Within ML-HSE06, tetragonal Br5 K1 Sn2 (I4/mcm, tetragonal) is found to have an estimated band gap of 3.06 eV.
Within ML-GW (G₀W₀@r2SCAN), CaGeSe2 (Imma) is found to have an estimated band gap of 1.19 eV.